Neural-network predictions for materials that may not exist (not simulated directly):

Crystal & Symmetry & Theory & SOC-induced valence-band spin splitting [meV] \\
\hline
CsSb$_2$ & C2/m, no. 12 & ML-r2SCAN with spin–orbit coupling & 0.00 \\